Note: every value here is a machine-learned estimate of the named method's result; none was calculated or measured. Some random noise has been added.

In estimated r2SCAN, the bulk-to-interface segregation energy associated with one Cr atom in an interstitial position at the Si(001) face beneath a layer of amorphous Ga2O3 (remark: an idealized interface; a learned potential made the glass) is 0.2 eV.
At the estimated r2SCAN level, the interfacial segregation energy (energy at the preferred interface site, taking the semiconductor interior as zero) for a single Te atom replacing Si at the Er/SiGe(001) interface (remark: an idealized interface) is -4.24 eV.
With exchange and correlation described by estimated r2SCAN, the bulk-to-interface transfer energy (dopant energy at the best interface site minus that in the semiconductor) for the Sr5Ge3/Ge(110) heterointerface hosting an extra Pd atom between lattice sites (remark: an idealized interface) is -2.0 eV.
The estimated r2SCAN data give the interface segregation energy (lowest-energy interface site minus semiconductor bulk site) for Ge on the Si sublattice placed at the LaZn4-on-Si(001) interface (remark: an idealized interface) as -0.36 eV.
Within estimated r2SCAN, the segregation energy per dopant atom for an interface between amorphous Ta0.9Nb0.1O2.5 and Si(001) containing interstitial Ni (remark: an idealized interface; a learned potential made the glass) comes to -0.2 eV.
Based on estimated r2SCAN, the solute segregation energy (energy with the dopant at its preferred interface site less that with it in the semiconductor) for Sn substituting for Ge at the junction of Ta5Sb4 and Ge(111) (remark: an idealized interface) is estimated at about -0.3 eV.
Within estimated r2SCAN, the segregation energy (minimum dopant energy over interface sites minus its energy within the semiconductor) for the Cl interstitial at the interface between PtGe2 (CaCl2 type) and Si(001) (remark: an idealized interface) comes to -3.35 eV.
